Calculated results with some random noise added

Ge (germanium), complex of a Sb substitutional and a Sb substitutional; approximate HSE06 hybrid DFT; binding energy E_b (neutral pair from neutral constituents, positive means attraction): -0.4 eV
monoclinic ZrO2 (P21/c), Cl on O's site next to Ta on Zr's site; approximate HSE06 hybrid DFT; binding energy E_b (neutral pair from neutral constituents, positive means attraction): 0.65 eV
4H-silicon carbide, complex of S replacing C and a C vacancy; approximate HSE06 hybrid DFT; binding energy E_b ((S_C-V_C) (q = +2) from S_C (q = +2) + V_C (q = 0), positive means attraction): 1.22 eV
cubic Y2O3 (Ia-3), Hf on Y's site next to N on O's site; approximate HSE06 hybrid DFT (remark: Hf_Y–N_O(+5) may not be converged); binding energy E_b ((Hf_Y-N_O) (q = +5) from Hf_Y (q = +1) + N_O (q = +4), positive means attraction): -0.67 eV
beta-silicon nitride, complex of O replacing N and a Si antisite on the N site; approximate HSE06 hybrid DFT (remark: the host may rearrange around O_N(-1)); binding energy E_b ((O_N-Si_N) (q = -2) from O_N (q = -1) + Si_N (q = -1), positive means attraction): 0.27 eV
Si (silicon), complex of a S substitutional and a Sb substitutional; approximate HSE06 hybrid DFT; binding energy E_b (neutral pair from neutral constituents, positive means attraction): 1.26 eV
molybdenite (molybdenum disulfide) (No. 194), complex of C replacing S and a Mo vacancy; approximate HSE06 hybrid DFT (remark: C_S–v_Mo can rearrange into a lower defect); binding energy E_b (neutral pair from neutral constituents, positive means attraction): 2.7 eV
GaAs (gallium arsenide), complex of an As antisite on the Ga site and a Ga antisite on the As site; approximate HSE06 hybrid DFT; binding energy E_b ((As_Ga-Ga_As) (q = 0) from As_Ga (q = +1) + Ga_As (q = -1), positive means attraction): 1.8 eV
zinc-blende SiGe (F-43m), C on Si's site next to interstitial F, an ordered alloy; approximate HSE06 hybrid DFT (remark: C_Si–F_i(+1) can rearrange into a lower defect; C_Si(0) can rearrange into a lower defect; F_i(+1) can rearrange into a lower defect; F_i can rearrange into a lower defect); binding energy E_b ((C_Si-F_i) (q = +1) from C_Si (q = 0) + F_i (q = +1), positive means attraction): 0.36 eV
monoclinic HfO2 (P21/c), S on O's site next to Sn on Hf's site; approximate HSE06 hybrid DFT (remark: a level of S_O–Sn_Hf may be missing); binding energy E_b ((S_O-Sn_Hf) (q = +2) from S_O (q = +2) + Sn_Hf (q = 0), positive means attraction): 0.31 eV
C-type scandium oxide, complex of Zr replacing Sc and an O vacancy; approximate HSE06 hybrid DFT; binding energy E_b ((Zr_Sc-V_O) (q = -2) from Zr_Sc (q = -1) + V_O (q = -1), positive means attraction): 0.17 eV
theta-alumina, complex of Ga replacing Al and H at an interstitial site; approximate HSE06 hybrid DFT; binding energy E_b (E_F = E_v + E_g/2, positive means attraction): -0.15 eV
α-quartz SiO2 (P3221), interstitial F next to interstitial H; approximate HSE06 hybrid DFT (remark: F_i can rearrange into a lower defect); binding energy E_b ((F_i-H_i) (q = 0) from F_i (q = -1) + H_i (q = +1), positive means attraction): 1.86 eV
HfZrO4 (HZO) (No. 7), complex of Al replacing Hf and Ta replacing Hf, ordered alloy phase; approximate HSE06 hybrid DFT (remark: the host may rearrange around Al_Hf–Ta_Hf(+2); the host may rearrange around Al_Hf(+1)); binding energy E_b ((Al_Hf-Ta_Hf) (q = +2) from Al_Hf (q = +1) + Ta_Hf (q = +1), positive means attraction): 0.03 eV
ZnO (zinc oxide), complex of Li replacing Zn and Na replacing Zn; approximate HSE06 hybrid DFT (remark: a level of Li_Zn(0) may be missing; Li_Zn probably holds its hole too weakly here; a level of Na_Zn may be missing); binding energy E_b ((Li_Zn-Na_Zn) (q = -1) from Li_Zn (q = 0) + Na_Zn (q = -1), positive means attraction): 0.61 eV
CdTe (cadmium telluride), complex of a Cd vacancy and a Cd vacancy; approximate HSE06 hybrid DFT (remark: v_Cd–v_Cd can rearrange into a lower defect); binding energy E_b ((V_Cd-V_Cd) (q = -2) from V_Cd (q = -2) + V_Cd (q = 0), positive means attraction): 0.46 eV
InGaZnO4 (IGZO) (No. 10), complex of Al replacing Zn and H at an interstitial site, ordered alloy phase; approximate HSE06 hybrid DFT; binding energy E_b ((Al_Zn-H_i) (q = +2) from Al_Zn (q = +1) + H_i (q = +1), positive means attraction): -0.36 eV
monoclinic gallium oxide, complex of C replacing O and Cl replacing O; approximate HSE06 hybrid DFT; binding energy E_b (n-type limit, E_F = E_c, positive means attraction): 1.46 eV
AlN (aluminum nitride), complex of a N vacancy and H at an interstitial site; approximate HSE06 hybrid DFT (remark: the atom fills the vacancy); binding energy E_b ((V_N-H_i) (q = +2) from V_N (q = +1) + H_i (q = +1), positive means attraction): 1.5 eV
bixbyite In2O3 (Ia-3), Mo on In's site next to N on O's site; approximate HSE06 hybrid DFT; binding energy E_b ((Mo_In-N_O) (q = +2) from Mo_In (q = +2) + N_O (q = 0), positive means attraction): 1.97 eV
zinc-blende ZnS, complex of a S vacancy and a Zn vacancy; approximate HSE06 hybrid DFT (remark: the host may rearrange around v_S–v_Zn(+2)); binding energy E_b ((V_S-V_Zn) (q = +2) from V_S (q = +2) + V_Zn (q = 0), positive means attraction): 1.16 eV
GaN (gallium nitride), complex of Al replacing Ga and Li replacing Ga; approximate HSE06 hybrid DFT; binding energy E_b ((Al_Ga-Li_Ga) (q = +1) from Al_Ga (q = 0) + Li_Ga (q = +1), positive means attraction): -0.16 eV
zinc-blende ZnSe (F-43m), In on Zn's site next to a vacancy of Zn; approximate HSE06 hybrid DFT (remark: the host may rearrange around In_Zn–v_Zn(+1); the host may rearrange around v_Zn(+1)); binding energy E_b (p-type limit, E_F = E_v, positive means attraction): 0.11 eV
sinoite (disilicon dinitride oxide), complex of B replacing Si and a N antisite on the O site; approximate HSE06 hybrid DFT; binding energy E_b ((B_Si-N_O) (q = +1) from B_Si (q = 0) + N_O (q = +1), positive means attraction): 1.8 eV
C (Fd-3m), Al on C's site next to P on C's site; approximate HSE06 hybrid DFT; binding energy E_b ((Al_C-P_C) (q = +1) from Al_C (q = 0) + P_C (q = +1), positive means attraction): -1.1 eV